ML-r2SCAN with HSE06 band edges gives a N-site vacancy in CaGeN2 (Pna2_1) (remark: further charges may be stable) a (+/0) level relative to the valence band maximum of 2.46 eV. ML-PBE0 predicts that Ba incorporated on the Ca sublattice in fluorite CaF2 (remark: further charges may be stable) has a (+/0) level relative to the valence band maximum of 2.69 eV. ML-HSE06 hybrid DFT gives Cl incorporated on the Se sublattice in CaSe (Fm-3m) (remark: further charges may be stable) a (+/0) level relative to the valence band maximum of 2.97 eV. ML-HSE06 hybrid DFT predicts that H at an interstitial site in AgZn2BTe4 (Pmn2_1) (remark: further charges may be stable) has a (+/0) level relative to the valence band maximum of 0.47 eV. ML-HSE06 hybrid DFT gives Cu incorporated on the Zn sublattice in Zn2AlPN4 (Pmn2_1) (remark: further charges may be stable) a (+/0) level relative to the valence band maximum of 0.01 eV. ML-r2SCAN with HSE06 band edges gives O vacancy in Lu2ZnO4 (C2/m) (remark: further charges may be stable) a (+/0) level relative to the valence band maximum of 3.16 eV. ML-r2SCAN+rVV10 with HSE06 band edges gives H at an interstitial site in P (Cmce) (remark: further charges may be stable) a (+/0) level relative to the valence band maximum of 0.19 eV. ML-r2SCAN with HSE06 band edges predicts that a vanadium antisite on the Co site in CoV3O9 (C2/c) (remark: further charges may be stable) has a (+/0) level relative to the valence band maximum of 2.38 eV. ML-HSE06 hybrid DFT predicts that F on S's site in ZrS2 (P-3m1) (remark: further charges may be stable) has a (+/0) level relative to the valence band maximum of 1.68 eV. ML-r2SCAN with HSE06 band edges gives Cl incorporated on the O sublattice in Cs3IO5 (Cmcm) (remark: further charges may be stable) a (+/0) level relative to the valence band maximum of 1.58 eV. ML-r2SCAN with HSE06 band edges gives H at an interstitial site in AgCuAl2O4 (P-6m2) (remark: further charges may be stable) a (+/0) level relative to the valence band maximum of 1.02 eV. ML-HSE06 hybrid DFT predicts that Li incorporated on the Sr sublattice in SrHfN2 (R-3m) (remark: further charges may be stable) has a (+/0) level relative to the valence band maximum of 0.01 eV. ML-r2SCAN with HSE06 band edges gives Al incorporated on the Zn sublattice in columbite-type ZnV2O6 (remark: further charges may be stable) a (+/0) level relative to the valence band maximum of 2.77 eV. ML-r2SCAN+rVV10 with HSE06 band edges predicts that Cl incorporated on the O sublattice in Ca5O4(OH)2 (P-3m1) (remark: further charges may be stable) has a (+/0) level relative to the valence band maximum of 4.80 eV. ML-HSE06 hybrid DFT gives Co on Mg's site in MgS (Fm-3m) (remark: further charges may be stable) a (+/0) level relative to the valence band maximum of 0.35 eV. ML-r2SCAN meta-GGA predicts that Ca incorporated on the Al sublattice in Al2O3 (R-3c) (remark: further charges may be stable) has a (+/0) level relative to the valence band maximum of 0.69 eV.